Crystal & Method & Remark & Separation work [J/m^2] \\
\hline
grossite CaAl$_{4}$O$_{7}$ (110)/orthorhombic Bi$_{2}$TeO$_{6}$ (111) & ML-r2SCAN+rVV10 & this method failed a lab check & 2.2 \\
TaN (10$\bar{1}$1) (P$\bar{6}$2m)/rhombohedral LiNbO$_{3}$ (11$\bar{2}$0) & ML-r2SCAN+rVV10 & this method failed a lab check & 2.3 \\